A fitted model's guesses for real and hypothetical materials.

Calculations on C on F's site in CaF2 in Fm-3m with ML-PBE0 (remark: further charges may be stable) yield a (0/-) level relative to the valence band maximum of 6.15 eV. Calculations on YAl0.25In0.75O3/SrZr0.75Ti0.25O3 on LaScO3(001) with an ML model of a dielectric-dependent hybrid + SOC (remark: this method failed a lab check) yield a ΔEv (YAl0.25In0.75O3 relative to SrZr0.75Ti0.25O3) of 0.37 eV. With ML-HSE06, we obtain for Al on Si's site in Zn2Si2As3P in C2 (remark: further charges may be stable) a (0/-) level relative to the valence band maximum of 0.03 eV. Calculations on Ge/SiGe (Ge content 84.375%) grown on Si0.96Ge0.04(110) with ML-HSE06 + SOC (remark: this method failed a lab check) yield a ΔEc (Si0.15625Ge0.84375 relative to Ge) of -0.03 eV. With ML-r2SCAN+rVV10, we obtain for amorphous Si0.75La0.13B0.12O1.099N0.517 (remark: a learned potential made the glass) an energy of formation of -2.36 eV/atom. With ML-r2SCAN with HSE06 band edges, we obtain for Ca vacancy in CaMg(CO3)2 in R-3c (in the growth that favours it most) (remark: further charges may be stable) a ΔHf (EF = E_VBM + Eg/2) of 0.16 eV. With ML-r2SCAN+rVV10, we obtain for v_P (q = 0) in tetragonal Be4 Ca1 Mg1 P4 in No. 119 (P-rich) a defect formation energy of 3.37 eV. Calculations on triclinic C19H15BiO4S in No. 2 with ML-r2SCAN+rVV10 yield a predicted energy gap of 2.92 eV.